Machine-learning estimates, not calculations

Formula  Space group  System  Method  Result
sapphire (Al2O3)  -  Fe-Na pair (Fe_Al–Na_i)  ML-estimated hybrid DFT (HSE06)  binding energy (isolated defects minus complex) for (Fe_Al-Na_i)⁰ from Fe_Al⁻ + Na_i⁺ 0.82 eV
ordered Hf0.5Zr0.5O2  Pc  Sr-C pair (Sr_Hf–C_i), ordered mixed crystal  estimated hybrid DFT (HSE06)  binding energy (isolated defects minus complex) for neutral defects 4.94 eV
zinc blende ZnTe  F-43m  vacancy-assisted diffusion of substitutional C on Te sites, q=-2  ML-predicted hybrid DFT (HSE06)  migration barrier 2.24 eV
orthorhombic YF3  Pnma  interstitial Au diffusion, q=+1  estimated DFT (r2SCAN)  migration barrier 1.14 eV